Estimates from a network trained on simulations for possibly hypothetical materials (not simulated directly)

ML-r2SCAN predicts that a neutral vacancy on the antimony sublattice in MgSbSe in P2₁3, no. 198 (Sb-rich) has a formation energy of 0.9 eV.

ML-r2SCAN+rVV10 gives a neutral vacancy on the chlorine sublattice in CsRb₄Cl₃ in Cmmm, no. 65 (Cl-rich) a formation energy of 4.9 eV.